The ML-estimated α_L of AlHIr2O6 is close to 2.8 10⁻⁶/K.